# Properties predicted by machine learning for materials that may not exist (not calculations)

ML-r2SCAN meta-GGA run on Ba4Ga4Co3Pd2 [No. 160] finished: estimated band gap = 0.00 eV
ML-r2SCAN meta-GGA run on ordered Ta0.5Nb0.5Al [No. 123] finished: estimated band gap = 0.00 eV
ML-r²SCAN+U run on CuPt2GeO7 [No. 2] finished: estimated band gap = 1.09 eV
ML-r²SCAN+D4 run on MgMnPt2O6 [No. 146] finished: estimated band gap = 1.32 eV
ML-r2SCAN meta-GGA run on Y3Sc9Ti3ZnN10 [No. 166] finished: estimated band gap = 0.00 eV
ML-r2SCAN meta-GGA run on AcPd3 [No. 221] finished: estimated band gap = 0.00 eV
ML-optB88-vdW run on Ni2CoS6 [P-3] finished: estimated band gap = 0.00 eV
ML-r²SCAN+rVV10 run on Hf3NbSb5 [No. 193] finished: estimated band gap = 0.00 eV